Surrogate-model predictions

F-43m GaP(110) on Pnma Ca2GeO4(010) by estimated r²SCAN+rVV10 -> work of separation 1.14 J/m2
Cmc21 MoP2(111) on P-3m1 AgScSe2(10-10) by estimated r²SCAN+rVV10 (remark: this method failed a lab check: work of separation) -> work of separation 0.99 J/m2
cubic Cu$_3$TaSe$_4$(110) on β-ZrMo$_2$O$_8$(001) by estimated r²SCAN+rVV10 -> work of separation 0.48 J/m2
C15 YRh$_2$(100) on tetragonal ZrSiSe(001) by estimated r²SCAN+rVV10 -> work of separation 1.64 J/m2